formula, theory, specific interfacial energy [J m⁻²]
HfC on CdS(10-10), ML-r²SCAN, 0.19